Ba<sub>2</sub>CuO<sub>3</sub> (space group Immm), O vacancy (Va<sub>O</sub>) diffusion, ion charge: -2, path: the easiest; ML-HSE06 on a learned potential's paths; migration barrier: 1.1 eV
NaY2Mg2AsS4 (space group P2), Y migration by the vacancy mechanism, charge: 1, path: the easiest; ML-HSE06 on a learned potential's paths; migration barrier: 1.8 eV